Compound  Space group  Case  Method  Remark  Result
amorphous hafnium silicon oxynitride (Hf0.91Si0.09O1.455N0.364)  -  -  ML-r2SCAN+rVV10  a learned potential made the glass  formation energy -3.2 eV/atom
Sm2TeSe2  R-3m  interstitial Te, in the growth that favours it most  ML-r2SCAN+rVV10 with HSE06 band edges  further charges may be stable  formation energy with Fermi level in mid gap 1.7 eV
In12Si2Sn4Te3Se3  P4mm  -  ML-hybrid DFT (HSE06)  -  estimated band gap 0.0 eV
F-43m BeSe(111)A on Pnma GeSe(100)  -  -  ML-r2SCAN+rVV10 with HSE06 band edges  -  valence offset (film less substrate) -0.4 eV
amorphous Mg0.41Al0.37Si0.22Ox  -  -  ML-DFT (r2SCAN)  a learned potential made the glass  formation energy -3.0 eV/atom
ScZnSb  #129  -  ML-DFT (PBEsol)  -  shear modulus 28 GPa
SrSb2O6  #162  interstitial O diffusion, path: the easiest  ML-r2SCAN on a learned potential's paths  -  migration barrier 1.3 eV
NaMg3In3P6  #15  -  ML-hybrid DFT (HSE06)  -  estimated band gap 1.6 eV